Estimates for ideal, clean interfaces

Within ML-r2SCAN+rVV10, Fm-3m Co2MnAl(100) on Cmcm Sr3Sn2O7(100) (remark: this method failed a lab check: work of separation) is found to have a work per unit area to separate the interface into two free surfaces of 1.4 J/m2.
Within ML-r2SCAN+rVV10, the NaHF2 (11-20) (R-3m)/HfSe3 (001) (P2_1/m) interface is found to have a work per unit area to separate the interface into two free surfaces of 0.2 J/m2.
P63/mmc RhTe(10-11) on R-3m Ba2PCl(01-12) was studied in ML-r2SCAN+rVV10 (remark: this method failed a lab check: work of separation), where its work per unit area to separate the interface into two free surfaces equals 0.8 J/m2.
Within ML-r2SCAN+rVV10, the ZrB12 (111) (Fm-3m)/SrPd5 (11-21) (P6/mmm) interface is found to have a work per unit area to separate the interface into two free surfaces of 3.7 J/m2.
Within ML-r2SCAN+rVV10, the YNi2 (111) (Fd-3m)/SrSe (100) (Fm-3m) interface (remark: this method failed a lab check: work of separation) is found to have a work per unit area to separate the interface into two free surfaces of 1.2 J/m2.
Within ML-r2SCAN+rVV10, the CaAg (010) (Cmcm)/BaCu2Se2 (001) (Pnma) interface (remark: this method failed a lab check: work of separation) is found to have a work per unit area to separate the interface into two free surfaces of 1.9 J/m2.
Within ML-r2SCAN+rVV10, the TaSe3 (10-1) (P2_1/m)/ThO2 (111) (Fm-3m) interface (remark: this method failed a lab check: work of separation) is found to have a work per unit area to separate the interface into two free surfaces of 0.4 J/m2.
P63/mmc NiSb(10-10) on Pnma Ni3B(001) was studied in ML-r2SCAN+rVV10, where its work per unit area to separate the interface into two free surfaces equals 3 J/m2.